Approximate values: calculated results with some random noise added.

The approximate r2SCAN+rVV10 value of the separation work for the orthorhombic Si2N2O(110)/rhombohedral CaCO3(10-14) interface is about 1.91 J m⁻².
Approximate r2SCAN+rVV10 separation work for R-3c Ni3C(11-23) on Pnnm FeAs2(010) (remark: this method failed a lab check: work of separation): about 2.17 J m⁻².
We report the approximate r2SCAN+rVV10 separation work for the cubic RbI(110)/orthorhombic Ag2O3(010) interface as about 0.8 J m⁻².
Estimated ideal work of separation (W_sep) for a film of CuPd(110) on Si-ended CoSi(111) (remark: this method failed its lab check) (approximate r2SCAN+rVV10): 3.8 J m⁻².
If approximate r2SCAN+rVV10 is used for the C49 ZrSi2(001)/emplectite BiCuS2(100) interface (remark: this method failed a lab check: work of separation), the resulting separation work is about 1.0 J m⁻².
Here the separation work for Cmcm Ta3N5(001) on F-43m AlSb(110) is given by approximate r2SCAN+rVV10 as 1.32 J m⁻².
The short answer is that the approximate r2SCAN+rVV10 ideal work of separation (W_sep) for a film of Sb(0001) on YAlO3(010) (remark: this method failed a lab check: a work of adhesion's change between two substrates) is about 1.28 J m⁻².
If you need the ideal work of separation (W_sep) for a film of Ta(110) on Ti2N(101), approximate r2SCAN+rVV10 gives 3.59 J m⁻².
In the approximate r2SCAN+rVV10 description of the hexagonal CuAlO2(10-10)/orthorhombic RuP2(101) interface, the separation work is 1.0 J m⁻².
Here the separation work for the monoclinic GaTe(20-1)/orthorhombic Ba3P4(110) interface is given by approximate r2SCAN+rVV10 as 0.9 J m⁻².
This section concerns Fm-3m BaO(100) on Pnnm RuAs2(101), whose separation work in approximate r2SCAN+rVV10 is 0.54 J m⁻².
Question: For Fm-3m AgCl(110) on Fm-3m K2SiF6(110), what is the separation work in approximate r2SCAN+rVV10? Answer: 0.5 J m⁻².
Going by approximate r2SCAN+rVV10, the separation work for the cubic InAs(110)/cubic HfO2(110) interface should be 0.72 J m⁻².
For the tetragonal Ti2N(110)/tetragonal NbP(101) interface, the approximate r2SCAN+rVV10 separation work is 4.3 J m⁻².
